Formula; Symmetry; Theory; ħω of the lowest plasmon [eV]
Rb3Nb4F12; Im-3, #204; ML-r²SCAN+U; 0.9